Estimated by a model fitted to DFT

Q: What does ML-predicted r²SCAN+rVV10 give for a film of HoHg(100) on Nb$_{5}$Ge$_{3}$(211)?
A: The work per unit area to separate the interface into two free surfaces is 3.15 J m-2.

Q: What does ML-predicted r²SCAN+rVV10 give for P63/mmc Ru(10-11) on P3121 GeO2(10-10) (remark: this method failed a lab check: work of separation)?
A: The work per unit area to separate the interface into two free surfaces is 2.96 J m-2.

Q: What does ML-predicted r²SCAN+rVV10 give for a film of TlInS$_{2}$(0001) on cubic ZnS(111)A?
A: The work per unit area to separate the interface into two free surfaces is 0.29 J m-2.

Task: estimate the ML-predicted r²SCAN+rVV10 result for C2/m MgV2O6(001) on I4/mmm Ca4As2O(001).
Answer: work per unit area to separate the interface into two free surfaces 1.61 J m-2

Q: What does ML-predicted r²SCAN+rVV10 give for a film of ThP(100) on Zn$_{3}$P$_{2}$(001) (remark: this method failed a lab check: work of separation)?
A: The work per unit area to separate the interface into two free surfaces is 1.01 J m-2.

Q: What does ML-predicted r²SCAN+rVV10 give for a film of CrSi$_{2}$(10$\bar{1}$0) on AuBr(001)?
A: The work per unit area to separate the interface into two free surfaces is 1.04 J m-2.

Q: What does ML-predicted r²SCAN+rVV10 give for P63/mmc Lu(0001) on Pm-3m SrHg(100)?
A: The work per unit area to separate the interface into two free surfaces is 2.16 J m-2.

Task: estimate the ML-predicted r²SCAN+rVV10 result for K2PtCl6 (100)/Ba2ZrS4 (001).
Answer: work per unit area to separate the interface into two free surfaces 0.31 J m-2

Q: What does ML-predicted r²SCAN+rVV10 give for F-43m InP(110) on Cmce LaOS(110)?
A: The work per unit area to separate the interface into two free surfaces is 0.89 J m-2.

Task: estimate the ML-predicted r²SCAN+rVV10 result for a film of LaB$_{6}$(111) on NbIr(100).
Answer: work per unit area to separate the interface into two free surfaces 3.15 J m-2

Q: What does ML-predicted r²SCAN+rVV10 give for a film of TaNi$_{3}$(001) on YPd$_{3}$(111)?
A: The work per unit area to separate the interface into two free surfaces is 3.71 J m-2.

Q: What does ML-predicted r²SCAN+rVV10 give for I4/mmm La2BiO2(101) on P6/mmm NbB2(10-11)?
A: The work per unit area to separate the interface into two free surfaces is 1.29 J m-2.

Task: estimate the ML-predicted r²SCAN+rVV10 result for Sb(0001) on SiO2(110) (rutile structure) (remark: this method failed a lab check: a work of adhesion's change between two substrates).
Answer: reversible work per unit area to separate the interface into two free surfaces 0.34 J m-2

Task: estimate the ML-predicted r²SCAN+rVV10 result for Pnma IrGe(011) on P-3m1 CaMg2As2(0001) (remark: this method failed a lab check: work of separation).
Answer: work per unit area to separate the interface into two free surfaces 1.56 J m-2

Task: estimate the ML-predicted r²SCAN+rVV10 result for a film of Cr$_{3}$C$_{2}$(001) on Cu$_{2}$ZnSnS$_{4}$(100) (remark: this method failed a lab check: work of separation).
Answer: work per unit area to separate the interface into two free surfaces 2.54 J m-2

Task: estimate the ML-predicted r²SCAN+rVV10 result for a film of ScPt(110) on Co$_{2}$MnGa(100).
Answer: work per unit area to separate the interface into two free surfaces 3.6 J m-2